Estimated by a model fitted to DFT

Na on Zn's site next to Ti on Zn's site in zinc-blende ZnS (F-43m) was studied in ML-predicted HSE06, where its binding energy (positive if they attract) (Na_Zn(-1) + Ti_Zn(+1) → Na_Zn–Ti_Zn(0)) equals 0.55 eV.

The P$_\text{C}$-Na$_\text{C}$ associate in cubic diamond (carbon) was studied in ML-predicted HSE06, where its binding energy (positive if they attract) (Na_C(-1) + P_C(+1) → Na_C–P_C(0)) equals 2.94 eV.

Within ML-predicted HSE06, Li on Mg's site next to N on O's site in MgO (Fm-3m) is found to have a binding energy (positive if they attract) (Fermi level at mid-gap) of -0.63 eV.

Within ML-predicted HSE06, interstitial H next to interstitial Ni in diamond cubic Si (Fd-3m) is found to have a binding energy (positive if they attract) (H_i(-1) + Ni_i(0) → H_i–Ni_i(-1)) of 0.6 eV.

The I$_\text{As}$-Fe$_\text{B}$ associate in cubic boron arsenide was studied in surrogate HSE06 (remark: shallow levels aren't counted), where its transition level above valence band (+1/-1) equals 1.8 eV.

C on B's site next to Ti on B's site in BN (F-43m) was studied in ML-estimated HSE06 (remark: shallow levels aren't counted), where its transition level above valence band (0/-1) equals 4.87 eV.

The Li$_\text{Ga}$-Hf$_\text{Ga}$ associate in gallium nitride (GaN) was studied in ML-estimated HSE06, where its binding energy (positive if they attract) (Hf_Ga(+1) + Li_Ga(-2) → Hf_Ga–Li_Ga(-1)) equals 1.19 eV.

Within ML-estimated HSE06, the Se$_\text{O}$-Al$_\text{Zn}$ associate in zinc oxide (ZnO) is found to have a binding energy (positive if they attract) (Fermi level at the conduction band's bottom) of -0.19 eV.

Within ML-HSE06, the N$_\text{i}$-Sb$_\text{C}$ associate in 4H-silicon carbide is found to have a binding energy (positive if they attract) (between neutral defects) of 1.63 eV.

Within ML-estimated HSE06, the Co$_\text{i}$-C$_\text{O}$ associate in theta-alumina (remark: shallow levels aren't counted) is found to have a transition level above valence band (+2/+1) of 2.2 eV.

C on N's site next to interstitial Li in wurtzite AlN (P63mc) was studied in surrogate HSE06 (remark: shallow levels aren't counted), where its transition level above valence band (+4/+2) equals 0.04 eV.

Within ML-predicted HSE06, the Mn$_\text{i}$-W$_\text{Hf}$ associate in monoclinic hafnium oxide (remark: shallow levels aren't counted) is found to have a transition level below conduction band (+2/+1) of 2.67 eV.

N$_\text{i}$ diffusion in β-gallium oxide (C2/m, no. 12) (charge state +5) was studied in surrogate r²SCAN, where its migration barrier equals 1.56 eV.

The N$_\text{i}$-Si$_\text{In}$ associate in cubic indium oxide was studied in estimated HSE06, where its binding energy (positive if they attract) (Fermi level at mid-gap) equals 0.77 eV.

Within ML-estimated HSE06, the In$_\text{W}$-C$_\text{S}$ associate in 2H-tungsten disulfide is found to have a binding energy (positive if they attract) (Fermi level at the valence band's top) of 0.36 eV.

Within estimated HSE06, interstitial K next to interstitial Li in cubic Sc2O3 (Ia-3) is found to have a binding energy (positive if they attract) (between neutral defects) of 0.81 eV.

The Cl$_\text{i}$-Na$_\text{Ge}$ associate in rutile germanium dioxide (P4$_2$/mnm, no. 136) was studied in surrogate HSE06, where its binding energy (positive if they attract) (Na_Ge(-1) + Cl_i(+1) → Na_Ge–Cl_i(0)) equals 2.01 eV.

Within surrogate HSE06, the Li$_\text{i}$-K$_\text{Si}$ associate in alpha-quartz silica is found to have a binding energy (positive if they attract) (Fermi level at the conduction band's bottom) of 1.2 eV.

The Ga$_\text{As}$-Al$_\text{Ga}$ associate in gallium arsenide (GaAs) was studied in ML-HSE06, where its binding energy (positive if they attract) (Al_Ga(0) + Ga_As(-2) → Al_Ga–Ga_As(-2)) equals -0.06 eV.

The P$_\text{S}$-Fe$_\text{Mo}$ associate in molybdenite (molybdenum disulfide) (P6$_3$/mmc, no. 194) was studied in ML-predicted HSE06, where its binding energy (positive if they attract) (between neutral defects) equals 0.15 eV.

Within surrogate r²SCAN, Sc$_\text{i}$ diffusion in ordered crystalline IGZO (P2/m, no. 10) (charge state +3) is found to have a migration barrier of 1.42 eV.

Within surrogate HSE06, Ta$_\text{i}$ diffusion in aluminum arsenide (AlAs) (charge state +3) is found to have a migration barrier of 1.76 eV.

Within ML-predicted HSE06, the O$_\text{Hf}$-Na$_\text{Zr}$ associate in ordered Hf$_{0.5}$Zr$_{0.5}$O$_2$ (Pc, no. 7) (compositionally ordered alloy) is found to have a binding energy (positive if they attract) (Na_Zr(-1) + O_Hf(+1) → Na_Zr–O_Hf(0)) of 1.58 eV.

Within ML-HSE06, the N$_\text{i}$-Sn$_\text{Zn}$ associate in zinc telluride (ZnTe) is found to have a binding energy (positive if they attract) (between neutral defects) of 1.02 eV.